bilayer CrGeTe₃ by ML-r2SCAN+rVV10 (remark: this method failed a lab check) => ideal work of separation 0.29 J m⁻²
bilayer CaMgP₂Se₆ by ML-r2SCAN+rVV10 (remark: this method failed a lab check) => ideal work of separation 0.22 J m⁻²
bilayer PbS₂ by ML-r2SCAN+rVV10 (remark: this method failed a lab check) => ideal work of separation 0.32 J m⁻²
two-layer As₂S₃ (bulk space group 2) by ML-r2SCAN+rVV10 (remark: this method failed a lab check) => ideal work of separation 0.26 J m⁻²
bilayer RuSe₂Br₂ by ML-r2SCAN+rVV10 (remark: this method failed a lab check) => ideal work of separation 0.26 J m⁻²
bilayer Ta₂S₃ by ML-r2SCAN+rVV10 (remark: this method failed a lab check) => ideal work of separation 0.37 J m⁻²
bilayer NdGeI by ML-r2SCAN+rVV10 (remark: this method failed a lab check) => ideal work of separation 0.25 J m⁻²
bilayer MgBr₂ by ML-r2SCAN+rVV10 (remark: this method failed a lab check) => ideal work of separation 0.17 J m⁻²
bilayer Sc₂TeSe₂ by ML-r2SCAN+rVV10 (remark: this method failed a lab check) => ideal work of separation 0.29 J m⁻²
bilayer CoTiS₃ by ML-r2SCAN+rVV10 (remark: this method failed a lab check) => ideal work of separation 0.37 J m⁻²
bilayer HfTeSe by ML-r2SCAN+rVV10 (remark: this method failed a lab check) => ideal work of separation 0.29 J m⁻²
bilayer Ge₂Te₅ by ML-r2SCAN+rVV10 (remark: this method failed a lab check) => ideal work of separation 0.32 J m⁻²
bilayer VCl₃ by ML-r2SCAN+rVV10 (remark: this method failed a lab check) => ideal work of separation 0.20 J m⁻²
bilayer ScSbS₄ by ML-r2SCAN+rVV10 (remark: this method failed a lab check) => ideal work of separation 0.26 J m⁻²
bilayer WLi₂Se₄ by ML-r2SCAN+rVV10 (remark: this method failed a lab check) => ideal work of separation 0.21 J m⁻²
bilayer AuCl by ML-r2SCAN+rVV10 (remark: this method failed a lab check) => ideal work of separation 0.26 J m⁻²
bilayer PdSe₃ by ML-r2SCAN+rVV10 (remark: this method failed a lab check) => ideal work of separation 0.43 J m⁻²
bilayer NbI₂ by ML-r2SCAN+rVV10 (remark: this method failed a lab check) => ideal work of separation 0.24 J m⁻²
bilayer La₂AsI₂ by ML-r2SCAN+rVV10 (remark: this method failed a lab check) => ideal work of separation 0.21 J m⁻²
bilayer NbBiSe₄ by ML-r2SCAN+rVV10 (remark: this method failed a lab check) => ideal work of separation 0.31 J m⁻²
bilayer VCl₂ by ML-r2SCAN+rVV10 (remark: this method failed a lab check) => ideal work of separation 0.20 J m⁻²
bilayer WCo₂Se₄ by ML-r2SCAN+rVV10 (remark: this method failed a lab check) => ideal work of separation 0.34 J m⁻²
bilayer CrAgTe₂S₆ by ML-r2SCAN+rVV10 (remark: this method failed a lab check) => ideal work of separation 0.35 J m⁻²
bilayer CoSbS₃ by ML-r2SCAN+rVV10 (remark: this method failed a lab check) => ideal work of separation 0.41 J m⁻²